Machine-learning estimates, not calculations

Compound & Space group & System & Functional & Remark & Result \\
\hline
m-zirconia & - & Sb_Zr-Zn_Zr & ML-predicted HSE & shallow levels aren't counted & transition level above valence band (+2/+1) 0.37 eV \\
monoclinic HfO2 & P21/c & Nb on Hf's site next to interstitial Fe & ML-HSE & shallow levels aren't counted & transition level above valence band (+4/+3) 1.53 eV \\
HZO & Pc & Li_Zr-Na_i, chemically ordered alloy & estimated HSE & shallow levels aren't counted & transition level above valence band (+1/0) 0.85 eV \\
α-quartz silica & - & Cu_i-Cu_i & ML-predicted HSE & shallow levels aren't counted & transition level above valence band (+3/+2) 0.9 eV \\